According to ML-r2SCAN with HSE06 band edges, YSn3 on H-terminated diamond(111) (remark: this method failed a lab check) has a Schottky barrier height for electrons of 4.59 eV. According to ML-r2SCAN+rVV10 with HSE06 band edges, CoSi (100) on a CdZnTe$_{2}$ (100) [zincblende (110)] substrate (remark: this method failed a lab check) has a Schottky barrier height for electrons of 0.74 eV. According to ML-RPBE, a (001) slab of La$_{2}$MgN$_{2}$I$_{2}$ (space group I4/mmm) has a RPBE-calculated carbon adsorption energy ΔE_C* of 4.57 eV. At the ML-r2SCAN+rVV10 level, FeOF (space group Pmmn) (absolute temperature 300 K) shows a κ$_{L}$ (isotopically pure) of 12.7 W/m-K. According to ML-r2SCAN+rVV10 with HSE06 band edges, a Sb (0001)/rhombohedral perovskite-structured LaAlO$_{3}$ (10$\bar{1}$4) stack has a Schottky barrier height for electrons of 2.03 eV. According to ML-r2SCAN and r2SCAN+rVV10, LiBaSb (space group P6$_{3}$/mmc) has a static ε$_{r}$ of 18.3. At the ML-r2SCAN level, BeTa deposited on a-HfO$_{2}$ (remark: a learned potential made the glass; this method failed a lab check) shows a metal gate effective work function of 3.68 eV. According to ML-HSE06, Li$_\text{Mg}$ in Mg$_{4}$CdS$_{5}$ (space group I$\bar{4}$m2) (remark: further charges may be stable) has a (0/-) charge transition level above the VBM of 0.77 eV.